# Properties predicted by machine learning for possibly hypothetical materials (not simulated directly)

1. monolayer PdSe2 on Ni(110): ML-r2SCAN+rVV10 work per unit area to rigidly separate the interface 3.1 J/m^2
2. Tl(0001)/ML WSSe (Se side down): ML-r2SCAN+rVV10 work per unit area to rigidly separate the interface 0.4 J/m^2